Q: What does ML-GW (G₀W₀@r²SCAN) give for CsNiV3O9 (P-6c2)?
A: The predicted bandgap energy is 3.56 eV.

Task: estimate the ML-hybrid DFT (HSE06) result for RbInCrCl6 (C2, monoclinic).
Answer: predicted bandgap energy 2.97 eV